Machine-learning estimates, not calculations

Fd-3m Mg2GeO4(110) on Pm-3m RbGeI3(110)
functional: estimated r2SCAN+rVV10
work of separation: 0.89 J/m²